Machine-learning estimates, not calculations

Q: What does estimated HSE06 give for the complex formed by interstitial vanadium and substitutional Zn on the C site in 4H-SiC [P6₃mc]?
A: The Eb for Zn_C′ + vanadiumᵢ• -> (Zn_C-vanadiumᵢ)× (> 0 is attractive) is 2.72 eV.

Q: What does ML-estimated HSE06 give for a complex of substitutional In on the Hf sublattice and substitutional N on the O sublattice in Hf0.5Zr0.5O2 in hafnia's polar orthorhombic form, with Hf and Zr in alternate (001) planes?
A: The binding energy of the neutral pair is 1.7 eV.

Task: estimate the surrogate HSE06 result for Zn on Ge's site next to Zn on Ge's site in diamond-cubic Ge [Fd-3m].
Answer: complex binding energy with E_F at the valence band's top -0.11 eV

Task: estimate the ML-estimated HSE06 result for a complex of Mg at a La site and Si in place of one La atom in A-La2O3.
Answer: complex binding energy, Mg_La(-1) + Si_La(+1) → Mg_La–Si_La(0) 0.38 eV

Task: estimate the estimated HSE06 result for a complex of ruthenium in place of one germanium atom and an extra, interstitial copper atom in zinc-blende SiGe [F-43m] (an ordered alloy).
Answer: binding energy at E_F = mid-gap 0.55 eV

Q: What does surrogate HSE06 give for As on O's site next to Ba on Al's site in alpha-Al2O3 [R-3c]?
A: The neutral complex dissociation energy is 2.88 eV.

Q: What does estimated HSE06 give for an interstitial Ni atom immediately neighbouring the Fe interstitial in hexagonal GeO2?
A: The energy gain upon Fe_i(+1) + Ni_i(+2) → Fe_i–Ni_i(+3) is -1.29 eV.

Task: estimate the estimated HSE06 result for Be substituting for Hf immediately neighbouring Ti occupying one Hf site in monoclinic HfO2.
Answer: energy gain upon Be_Hf(-2) + Ti_Hf(-1) → Be_Hf–Ti_Hf(-3) -0.2 eV